Estimates, from a fitted model

# ML-estimated static dielectric constant ε(0); ML-estimated Young modulus [GPa]; ML-estimated thermal expansion coefficient [10⁻⁶/K]; ML-estimated volume per atom [Å³]; ML-estimated enthalpy of formation from the elements [eV per atom]
CaH$_{12}$Br$_{2}$O$_{12}$ is 5.7 31.0 35.3 10.59 -0.8